Machine-learning estimates, not calculations

P63/mmc Sr (0001)/Fm-3m CoSi2 (111) interface / surrogate r2SCAN+rVV10 / work of separation: 2.11 J/m²
Pmc21 AlGaN2 (110) [wurtzite (10-10)]/R-3m RbSmS2 (10-11) interface / surrogate r2SCAN+rVV10 / work of separation: 0.81 J/m²
P-3m1 CaCd2As2 (0001)/F-43m GaN (110) interface / surrogate r2SCAN+rVV10 / work of separation: 0.93 J/m²
La (111) bonded to Ru-terminated caesium chloride-type RuSi (111) / surrogate r2SCAN+rVV10 (remark: this method has passed no lab check, and failed one on pairs that react) / work of separation: 3.63 J/m²
R-3c Ni3C (10-14)/Fm-3m HfC (100) interface / surrogate r2SCAN+rVV10 / work of separation: 3.45 J/m²
P63/mmc TiSe(10-10) on P63/mmc Tc(0001) / surrogate r2SCAN+rVV10 / work of separation: 2.67 J/m²
Pnnm CaBr2(110) on R-3m RbNdSe2(10-14) / surrogate r2SCAN+rVV10 / work of separation: 0.52 J/m²
P42/mnm RuO2 (110)/P6/mmm LaZn5 (10-10) interface / surrogate r2SCAN+rVV10 / work of separation: 3.33 J/m²
P6422 TaSi2 (10-11)/I4/mmm Y2BiO2 (101) interface / surrogate r2SCAN+rVV10 / work of separation: 1.55 J/m²
I4/mmm TiGa3(112) on Cmcm ZrSi(010) / surrogate r2SCAN+rVV10 / work of separation: 2.94 J/m²
Pm-3m TmAu (110)/P42/mnm IrO2 (110) interface / surrogate r2SCAN+rVV10 / work of separation: 4 J/m²
Fm-3m Co2FeAl (110)/Pm-3m YPt3 (100) interface / surrogate r2SCAN+rVV10 / work of separation: 4.16 J/m²